Neural-network predictions for materials that may not exist (not calculations):

Calculations on monoclinic Ca3Ti7P6W2O36 in C2/c, No. 15 with ML-DFT-HSE06 yield an optical dielectric constant of 4.15.
Calculations on the (010) face of orthorhombic RuLi2Cu6 in Cmcm, No. 63 with ML-DFT-r2SCAN yield a r²SCAN adsorption energy of OH of -1.25 eV.
With ML-r²SCAN+rVV10 with HSE06 band edges, we obtain for hexagonal NbSi2(10-10) on a tetragonal HfSiO4(101) substrate, fit 2 (remark: this method failed a lab check) a Schottky barrier to the conduction band of 2.88 eV.
Calculations on orthorhombic Na5Ag3S4 in Pccm, No. 49 with ML-r²SCAN+rVV10 (remark: without LO-TO splitting) yield a top zone-centre optical mode of 334 cm-1.
With ML-DFT-r2SCAN, we obtain for NaTh2Ge6N11 in Ama2 a G-modulus of 75 GPa.
With ML-r²SCAN with HSE06 band edges, we obtain for a TiNi/Ge(110) stack (remark: this method failed a lab check) a Schottky barrier to the conduction band of 0.47 eV.
With ML-HSE06 with spin–orbit coupling, we obtain for the interface of InAlAs (In fraction 0.75) with InAlAs (In fraction 0.6875), strained to In0.625Al0.375As (001) (remark: this method failed a lab check) a conduction band offset of In0.6875Al0.3125As with respect to In0.75Al0.25As of 0.08 eV.
With ML-r²SCAN+rVV10, we obtain for WSeS in R3m an electron effective mass m* of 0.54 m0.
Calculations on a PdSn4/SiGe(001) stack with ML-r²SCAN with HSE06 band edges (remark: this method failed a lab check) yield a Schottky barrier to the conduction band of 0.77 eV.
Calculations on a V_{S} center in monoclinic Li2ZnSiS4 in Pc, No. 7 with ML-r²SCAN with HSE06 band edges (remark: further charges may be stable) yield a (0/−) level relative to the valence band maximum of 3.75 eV.
Calculations on the (10-11) face of rhombohedral CuHAsO4 in R-3, No. 148 (from the bulk band edges) with ML-DFT-HSE06 yield an ionization energy of 8.80 eV.
Calculations on IrCu3 in R32 with ML-DFT-r2SCAN yield a B0 of 205 GPa.
Calculations on the (01-18) face of rhombohedral NaCsSn2O3 in R-3m, No. 166 with ML-r²SCAN+rVV10 yield an ionization energy of 3.24 eV.
Calculations on Mn on V's site in ScVO4 in I41/amd with ML-r²SCAN with HSE06 band edges (remark: further charges may be stable) yield a (+/0) level relative to the valence band maximum of 1.73 eV.
Calculations on monoclinic CaAlCu4 in C2/m, No. 12 with ML-DFT-r2SCAN yield a G-modulus of 34.7 GPa.
With ML-r²SCAN+rVV10 with HSE06 band edges, we obtain for a Mn_{K} center in tetragonal KBaMgMn2As3 in P4/nmm, No. 129 (remark: further charges may be stable) a (+/0) level relative to the valence band maximum of 0.62 eV.
With ML-r²SCAN with HSE06 band edges, we obtain for S on F's site in BaF2 in Pnma (remark: further charges may be stable) a (0/−) level relative to the valence band maximum of 4.34 eV.
With ML-r²SCAN+U+rVV10, we obtain for Fe(SO4)2·2H2O in P-1 an electron effective mass m* of 21.2 m0.
Calculations on orthorhombic CaNiGeSi in Cmcm, No. 63 with ML-DFT-r2SCAN yield a formation energy per atom of -0.62 eV per atom.
With ML-DFT-r2SCAN, we obtain for the (010) face of orthorhombic Ca4InIrO8 in Cmmm, No. 65 (from the bulk band edges) an ionization energy of 3.88 eV.
With ML-r²SCAN+rVV10 with HSE06 band edges, we obtain for a film of 6H SiC(0001)B on tetragonal AgAlS2(101) a valence band offset of SiC with respect to AgAlS2 of 0.12 eV.
Calculations on rhombohedral Ba2CrRuO6 in R-3m, No. 166 with ML-DFT-r2SCAN yield an optical dielectric constant of 7.18.
With ML-r²SCAN+rVV10, we obtain for cubic SrAu2Bi in Fm-3m, No. 225 a formation energy per atom of -0.52 eV per atom.
Calculations on rhombohedral Be2BiWO6 in R-3m, No. 166 with ML-r²SCAN+U and HSE06 yield a static εr of 37.7.